crystal, space group, system, theory, remark, result
"interface of β-In₀.₂₅Al₀.₇₅GaO₃ with β-Ga₁.₂₅Al₀.₇₅O₃, coherently strained to (001)-oriented β-Al₀.₇₅In₀.₂₅GaO₃", -, -, an ML model of a dielectric-dependent hybrid + spin-orbit coupling, this method failed a lab check, electron barrier from the first layer into the second 0.19 eV
Ca₂Ge₃Sr, Cmmm, -, ML-r2SCAN, -, predicted band gap 0.00 eV
Fe₂Ti₂Zn, P4/mbm, -, "ML-r2SCAN+rVV10, from the Fermi surface", -, mean plasma frequency 3.42 eV
Ca2Y2WSeO7, I-4, -, ML-r2SCAN, -, static dielectric constant 21.7
Bi₂Co₄Cu₂O₁₁Rh, R3, -, "ML-r2SCAN+U, averaged at 300 K", -, mean hole mass 4.1 mₑ
NiSc2O4, P4122, -, ML-r2SCAN+U and HSE06, -, electronic permittivity 4.03
Cu20O8(AsO4)7(MoO4), P1, -, ML-r2SCAN+U, -, shear modulus 37.9 GPa
Bi₂C₆FN₆O₆Rb, P6₃/m, -, ML-HSE06, -, predicted band gap 4.68 eV
melt-quenched amorphous BaYOx (Ba:Y = 53:47), -, -, ML-r2SCAN, a learned potential made the glass, static dielectric constant 17.1
PtS₆SbV, P2₁/m, "Vac_Pt (q = 0) center, at the Pt-rich extreme", ML-r2SCAN+rVV10, -, formation energy 2.63 eV
"cubic NiAl(110)/cubic BaSnO₃(110) stack, fit 3", -, -, ML-r2SCAN+rVV10 with HSE06 band edges, this method failed a lab check, electron barrier -0.54 eV
TiN(110)–ML ZrNCl interface, -, -, ML-r2SCAN+rVV10 with HSE06 band edges, this method failed a lab check, electron barrier -0.17 eV
CHo₂N₂O₂, P3̄m1, at T = 300 K, ML-r2SCAN, -, isotopically pure lattice thermal conductivity 9.2 W/(m K)
a-SiO₂/a-HfO₂ (oxide layer: 75% Nb + 25% Po), -, -, ML-r2SCAN, a learned potential made the glass; this method failed a lab check; the HfO2 is largely crystalline, threshold shift -0.645 V
amorphous As oxynitride with 35% N, -, -, ML-r2SCAN, a learned potential made the glass, formation energy -1.20 eV/atom
RuO₂(110)–ML phosphorene interface, -, -, ML-r2SCAN+rVV10, -, unrelaxed work of separation 2.14 J/m²